Learned estimates of DFT results (not simulated directly).

Pm-3m ErMg(110) on I41/amd TiO2(101) was studied in ML-r2SCAN+rVV10 (remark: this method failed a lab check), where its work of separation (WoS) equals 2.6 J m⁻².

Within ML-r2SCAN+rVV10, a cubic ZrOS(110)/rhombohedral AgScO$_2$(01$\bar{1}$2) junction, fit 2 (remark: this method failed a lab check) is found to have a work of separation (WoS) of 1.2 J m⁻².

a normal spinel MgIn$_2$S$_4$(100)/B2 HoHg(100) junction was studied in ML-r2SCAN+rVV10 (remark: this method failed a lab check), where its work of separation (WoS) equals 3.3 J m⁻².

Within ML-r2SCAN+rVV10, a cubic HoTl(110)/cubic BaO(100) junction (remark: this method failed a lab check) is found to have a work of separation (WoS) of 1.3 J m⁻².

Within ML-r2SCAN+rVV10, a trigonal La$_2$O$_3$(0001)/tetragonal Bi$_2$O$_2$Se(101) junction (remark: this method failed a lab check) is found to have a work of separation (WoS) of 0.6 J m⁻².

Within ML-r2SCAN+rVV10, Fm-3m Au(100) on F-43m BAs(110) (remark: this method failed a lab check) is found to have a work of separation (WoS) of 1.6 J m⁻².

Within ML-r2SCAN+rVV10, Pm-3m ZrIr3(110) on P63mc InN(10-10) (remark: this method failed a lab check) is found to have a work of separation (WoS) of 3.1 J m⁻².

a cubic Li$_2$AgSb(110)/cubic Si(100) junction, fit 4 was studied in ML-r2SCAN+rVV10 (remark: this method failed a lab check), where its work of separation (WoS) equals 1.5 J m⁻².

Within ML-r2SCAN+rVV10, a monoclinic SrBi$_2$O$_4$(100)/bixbyite Gd$_2$O$_3$(110) junction (remark: this method failed a lab check) is found to have a work of separation (WoS) of 0.6 J m⁻².

Within ML-r2SCAN+rVV10, an InSe(0001) (P$\bar{6}$m2)/C54 RuAl$_2$(111) junction (remark: this method failed a lab check) is found to have a work of separation (WoS) of 0.7 J m⁻².

Within ML-r2SCAN+rVV10, a monoclinic Hf$_2$Te(001)/trigonal HfS$_2$(0001) junction (remark: this method failed a lab check) is found to have a work of separation (WoS) of 0.8 J m⁻².

Within ML-r2SCAN+rVV10, R-3m LaCuO2(11-20) on P63mc CdS(10-10) (remark: this method failed a lab check) is found to have a work of separation (WoS) of 0.8 J m⁻².

Within ML-r2SCAN+rVV10, a cubic FeNi$_3$(110)/monoclinic As$_2$Se$_3$(010) junction (remark: this method failed a lab check) is found to have a work of separation (WoS) of 2.4 J m⁻².

a monoclinic La$_2$Si$_2$O$_7$(011)/fcc Cu(110) junction, fit 2 was studied in ML-r2SCAN+rVV10 (remark: this method failed a lab check), where its work of separation (WoS) equals 1.2 J m⁻².

Within ML-r2SCAN+rVV10, an orthorhombic Ni$_2$Si(101)/L12 VRh$_3$(111) junction (remark: this method failed a lab check) is found to have a work of separation (WoS) of 4.5 J m⁻².

Fm-3m CoSi2(110) on P31c Si3N4(10-10) was studied in ML-r2SCAN+rVV10 (remark: this method failed a lab check), where its work of separation (WoS) equals 2.4 J m⁻².

an orthorhombic Ag$_3$AsS$_4$(110)/hexagonal WS$_2$(0001) junction was studied in ML-r2SCAN+rVV10 (remark: this method failed a lab check), where its work of separation (WoS) equals 0.3 J m⁻².

a rhombohedral RbSmO$_2$(10$\bar{1}$4)/orthorhombic Al$_4$CO$_4$(010) junction was studied in ML-r2SCAN+rVV10 (remark: this method failed a lab check), where its work of separation (WoS) equals 0.9 J m⁻².

Within ML-r2SCAN+rVV10, Im-3m Mo(100) on Amm2 BaTiO3(100) (remark: this method failed a lab check) is found to have a work of separation (WoS) of 2.9 J m⁻².

a tetragonal TaP(103)/cubic CaSnO$_3$(100) junction, fit 3 was studied in ML-r2SCAN+rVV10 (remark: this method failed a lab check), where its work of separation (WoS) equals 1.7 J m⁻².

Within ML-r2SCAN+rVV10, an orthorhombic InGaN$_2$(100) [wurtzite (11-20)]/cubic TiN(100) junction (remark: this method failed a lab check) is found to have a work of separation (WoS) of 2.0 J m⁻².

P63/mmc TaS2(0001) on Fm-3m Pt(111) was studied in ML-r2SCAN+rVV10 (remark: this method failed a lab check), where its work of separation (WoS) equals 1.6 J m⁻².

a cubic CaO(100)/triclinic Ca$_2$V$_2$O$_7$(001) junction was studied in ML-r2SCAN+rVV10 (remark: this method failed a lab check), where its work of separation (WoS) equals 0.8 J m⁻².

Within ML-r2SCAN+rVV10, a hexagonal ScB$_2$(10$\bar{1}$1)/orthorhombic BiNbO$_4$(010) junction (remark: this method failed a lab check) is found to have a work of separation (WoS) of 1.7 J m⁻².

an orthorhombic YGe(111)/cubic TiN(100) junction was studied in ML-r2SCAN+rVV10 (remark: this method failed a lab check), where its work of separation (WoS) equals 1.3 J m⁻².

Within ML-r2SCAN+rVV10, a cubic BaO(100)/orthorhombic Ni$_3$B(010) junction (remark: this method failed a lab check) is found to have a work of separation (WoS) of 1.9 J m⁻².

Within ML-r2SCAN+rVV10, a trigonal GeO$_2$(10$\bar{1}$0)/orthorhombic CaCl$_2$(100) junction (remark: this method failed a lab check) is found to have a work of separation (WoS) of 1.3 J m⁻².

a cubic Ir(100)/monoclinic YTaO$_4$(001) junction was studied in ML-r2SCAN+rVV10 (remark: this method failed a lab check), where its work of separation (WoS) equals 1.8 J m⁻².

Fm-3m InTe(111) on R3c LiNbO3(11-20) was studied in ML-r2SCAN+rVV10 (remark: this method failed a lab check), where its work of separation (WoS) equals 0.5 J m⁻².

R-3m BaSiF6(11-20) on P3221 SiO2(01-11), fit 2 was studied in ML-r2SCAN+rVV10 (remark: this method failed a lab check), where its work of separation (WoS) equals 1.1 J m⁻².

Within ML-r2SCAN+rVV10, P63/mmc MoSe2(0001) on R-3m RbTmO2(10-14) (remark: this method failed a lab check) is found to have a work of separation (WoS) of 0.4 J m⁻².

Within ML-r2SCAN+rVV10, P-6m2 GaSe(0001) on P213 RhSi(100) (remark: this method failed a lab check) is found to have a work of separation (WoS) of 0.5 J m⁻².